Rough figures, taken from calculations and perturbed at random

We ran approximate HSE06 on substitutional C on the O site directly beside the Li interstitial in monoclinic HfO2 in P21/c and found that its (0/-1) level measured from the valence band maximum is 2.71 eV. We ran approximate HSE06 on C at a site normally held by O as a nearest neighbour of the Hf_Al substitutional defect in alpha-Al2O3 in R-3c (remark: C_O–Hf_Al(+7) may not be converged; C_O–Hf_Al(+5) may not be converged; the host may rearrange around C_O–Hf_Al(+5); the host may rearrange around C_O–Hf_Al(+7)) and found that its ε(+7/+5) above the valence band maximum is 1.05 eV.